compound	space group	method	average elastic wave velocity v_m [km s⁻¹]
Sc5NiIn4	P4/mmm	ML-r2SCAN	2.9